These calculated values have been blurred a little, so none is exact.

The approximate r2SCAN value of the transition level above valence band (+1/0) for a C dopant on a N site next to a C dopant on a N site (CN–CN) in h-boron nitride is about 0.0 eV.
The value we adopt for the approximate r2SCAN with HSE06 band edges electron barrier of the Y3Si5/Si(110) interface, with N segregated at the interface (remark: this method failed its lab check) is 0.57 eV.
This section concerns a P dopant on a N site next to a Ca dopant on a Ga site (PN–CaGa) in hexagonal gallium nitride (remark: Ca_Ga–P_N can rearrange into a lower defect), whose metastable transition level above valence band (+4/+3) in approximate HSE06 is about 0.3 eV.
System: a H interstitial defect next to a C dopant on an O site (H_i–C_O) in bixbyite indium oxide; functional: approximate HSE06; binding energy (positive if they attract) (C_O(+2) + H_i(+1) + 4 e⁻ → C_O–H_i(-1)): 1.30 eV.
Note that the approximate r2SCAN solute-vacancy binding energy (positive if they attract) for V_Mo-mediated Re_Mo diffusion in Mo (molybdenum) (No. 229, bcc) is about 0.12 eV.
If approximate r2SCAN with HSE06 band edges is used for the RhSn2/InAs(110) interface (remark: this method failed its lab check), the resulting electron barrier is about -0.56 eV.
The value we adopt for the approximate r2SCAN (VASP, relaxed, k points: 3) shift of the electron barrier of the Al-for-Si substitution at plane 4, site 3 (4-fold coordinated by Si) in wide sample 3 of the a-Ti0.50Si0.50-on-Si contact is about 0.1 eV.
Within approximate r2SCAN+rVV10 with HSE06 band edges, the valence offset (film less substrate) for Pnma Zr3N4(100) on Pmn21 Ag3AsS4(110) comes to -0.26 eV.
We consider a vacancy on the Si sublattice next to a Sc dopant on a Si site (VSi–ScSi) in 4H-silicon carbide (remark: Sc_Si–v_Si(0) can rearrange into a lower defect; the host may rearrange around Sc_Si–v_Si(0); Sc_Si–v_Si can rearrange into a lower defect; v_Si can rearrange into a lower defect), for which the approximate HSE06 binding energy (positive if they attract) (between neutral defects) is about 1.9 eV.
Based on approximate r2SCAN, the top of the highest hop in which the guest moves for V_Mo-mediated Ta_Mo diffusion in Mo (molybdenum) (No. 229, bcc) is estimated at 1.5 eV.
Entry for a F dopant on an O site next to a F dopant on an O site (FO–FO) in wurtzite zinc oxide (No. 186): approximate HSE06 binding energy (positive if they attract) (between neutral defects) = about -0.8 eV.
Estimated unrelaxed work of separation for monolayer arsenene on ZrC(100) (approximate r2SCAN+rVV10): about 0.82 J/m².
The value we adopt for the approximate r2SCAN metastable transition level above valence band (0/-1) of P on Si's site in alpha-quartz SiO2 (P3221) is 4.83 eV.
Approximate r2SCAN | Te substituting for Ge or Si at the Ge/Si(110) heterointerface (1.59×10¹⁴ cm⁻²) | partition energy (inside Ge less inside Si) | -0.2 eV
With exchange and correlation described by approximate r2SCAN, the segregation energy (from the interior of Si0.5Ge0.5) for C_Ge or C_Si at the Si0.5Ge0.5/Si(111) interface (0.65×10¹⁴ cm⁻²) (remark: the alloy is an ordered stand-in) is -0.2 eV.
